crystal & space group & case & theory & remark & result \\
\hline
Al$_{2}$Ba$_{3}$As$_{4}$ & Pnma & - & ML-r2SCAN and r2SCAN+rVV10 & - & static relative permittivity 17.7 \\
non-crystalline Al–Te–Se (4 at.% Al, 55 at.% Te and 41 at.% Se) & - & - & ML-r2SCAN+rVV10 & a learned potential made the glass & modulus of elasticity 17.7 GPa \\
C & P6$_{3}$/mmc & dilute Se dopant & ML-r2SCAN+rVV10 & - & E$_{sol}$ relative to the pure solute element 6.04 eV \\
Fm-3m Au(111) on Pm-3m ZrRu(110) & - & - & ML-r2SCAN+rVV10 & this method failed a lab check & work of separation W$_{sep}$ 3.51 J m⁻² \\
non-crystalline Bi–Ge–Si–S (41 at.% Bi, 15 at.% Ge, 23 at.% Si and 21 at.% S) & - & - & ML-r2SCAN+rVV10 & a learned potential made the glass & dens. 5.32 g/cc \\
Ir$_{7}$Bi$_{8}$InRb$_{4}$O$_{38}$ & R$\bar{3}$m & - & ML-r²SCAN & - & E$_{f}$ -1.04 eV atom⁻¹ \\
β-In$_{0.25}$Ga$_{1.75}$O$_{3}$/β-Al$_{1.5}$Ga$_{0.5}$O$_{3}$ heterojunction (substrate: β-Al$_{0.75}$Ga$_{1.25}$O$_{3}$(001)) & - & - & an ML model of a dielectric-dependent hybrid+SOC & this method failed a lab check & valence band discontinuity ΔE$_{v}$ (positive if higher in the first layer) 0.36 eV \\
InLaGeTe & P$\bar{3}$m1 & - & ML-r2SCAN+rVV10 & - & E$_{f}$ -0.88 eV atom⁻¹ \\